Estimates for ideal, clean interfaces

Calculations on Im-3m Na(110) on Pm-3m ThRh3(111) with estimated r2SCAN+rVV10 yield a work of separation of 1.4 J/m2.

Calculations on the tetragonal MnAl(001)/cubic Fe3O4(100) interface with estimated r2SCAN+rVV10 yield a work of separation of 3 J/m2.

Calculations on I4/mmm TiH2(101) on I4/mmm NbGa3(001) with estimated r2SCAN+rVV10 yield a work of separation of 2.5 J/m2.

Calculations on the orthorhombic V3B4(001)/cubic ErSb(100) interface with estimated r2SCAN+rVV10 yield a work of separation of 3 J/m2.

With estimated r2SCAN+rVV10, we obtain for the hexagonal Dy(10-10)/tetragonal Cr5B3(001) interface a work of separation of 4 J/m2.

Calculations on Pt3Sn(111)/C49-type TiSi2(010) with estimated r2SCAN+rVV10 (remark: this method has passed no lab check, and failed one on pairs that react) yield a work of separation of 3.4 J/m2.

With estimated r2SCAN+rVV10, we obtain for the hexagonal CrSb(0001)/cubic ZrRu(110) interface a work of separation of 2.8 J/m2.

Calculations on I4/mmm Pa(101) on P6422 TaSi2(10-10) with estimated r2SCAN+rVV10 yield a work of separation of 4.2 J/m2.

With estimated r2SCAN+rVV10, we obtain for Ru(0001)/Mo2C(111) (remark: this method has passed no lab check, and failed one on pairs that react) a work of separation of 4.3 J/m2.

Calculations on the MAX-phase Zr2InN(0001)/rhombohedral RbSmS2(0001) interface with estimated r2SCAN+rVV10 (remark: this method failed a lab check: work of separation) yield a work of separation of 0.4 J/m2.

With estimated r2SCAN+rVV10, we obtain for Pa-3 PdAs2(110) on F-43m GaSb(110) (remark: this method failed a lab check: work of separation) a work of separation of 1.3 J/m2.

Calculations on In(101)/ReB2(11−20) with estimated r2SCAN+rVV10 (remark: this method has passed no lab check, and failed one on pairs that react) yield a work of separation of 2.6 J/m2.

Calculations on Fm-3m Cu(100) on I41md TaAs(101) with estimated r2SCAN+rVV10 yield a work of separation of 2.8 J/m2.

Calculations on the cubic HoTl(110)/orthorhombic Ta3N5(001) interface with estimated r2SCAN+rVV10 (remark: this method failed a lab check: work of separation) yield a work of separation of 2.8 J/m2.

With estimated r2SCAN+rVV10, we obtain for Fm-3m YB12(110) on Fm-3m CsF(110) (remark: this method failed a lab check: work of separation) a work of separation of 1 J/m2.

Calculations on the cementite-type Cr3C(010)/cubic MgPd(110) interface with estimated r2SCAN+rVV10 yield a work of separation of 3.6 J/m2.

Calculations on Pm-3m TmIn3(111) on Pm-3m Ti3AlN(110) with estimated r2SCAN+rVV10 yield a work of separation of 3.1 J/m2.

With estimated r2SCAN+rVV10, we obtain for Pb(111)/La2SiO5(−101) (remark: this method failed a lab check: a work of adhesion's change between two substrates) a work of separation of 0.5 J/m2.

Calculations on the antifluorite K2S(110)/spinel ZnAl2S4(110) interface with estimated r2SCAN+rVV10 yield a work of separation of 0.6 J/m2.

With estimated r2SCAN+rVV10, we obtain for the tetragonal CuAlSe2(110)/rhombohedral TiNb3O6(10-11) interface a work of separation of 1.2 J/m2.

Calculations on the tetragonal ZrSiSe(001)/orthorhombic CrB(111) interface with estimated r2SCAN+rVV10 yield a work of separation of 0.9 J/m2.

With estimated r2SCAN+rVV10, we obtain for the D03 Fe3Al(110)/orthorhombic LaScO3(001) interface (remark: this method failed a lab check: work of separation) a work of separation of 1.8 J/m2.

Calculations on Pbam Pb3O4(110) on Immm K2PtS2(011) with estimated r2SCAN+rVV10 yield a work of separation of 0.8 J/m2.

With estimated r2SCAN+rVV10, we obtain for the monoclinic Lu2WO6(100)/hexagonal ZnO(11-20) interface a work of separation of 1.3 J/m2.

With estimated r2SCAN+rVV10, we obtain for Ni(001)/Sn-ended SrSnO3(010) (remark: this method failed a lab check: a work of adhesion's change between two substrates) a work of separation of 2.3 J/m2.

With estimated r2SCAN+rVV10, we obtain for the cubic ZrRu(110)/cubic Rb2Se(110) interface (remark: this method failed a lab check: work of separation) a work of separation of 1 J/m2.

Calculations on P3121 GeO2(01-11) on Fm-3m BaSe(100) with estimated r2SCAN+rVV10 yield a work of separation of 1.1 J/m2.

With estimated r2SCAN+rVV10, we obtain for the cubic TbHg(111)/hexagonal ZrNi3(0001) interface a work of separation of 3.2 J/m2.

With estimated r2SCAN+rVV10, we obtain for P21/m Nb2Se3(10-1) on F-43m GaN(100) (remark: this method failed a lab check: work of separation) a work of separation of 1.3 J/m2.

With estimated r2SCAN+rVV10, we obtain for the cubic GaP(111)B/wurtzite-stannite Cu2MgSiSe4(010) interface a work of separation of 0.8 J/m2.

Calculations on the rock-salt NaI(100)/fluorite CaF2(111) interface with estimated r2SCAN+rVV10 yield a work of separation of 0.2 J/m2.

With estimated r2SCAN+rVV10, we obtain for the cubic ScAl3(100)/orthorhombic MoP2(010) interface a work of separation of 1.9 J/m2.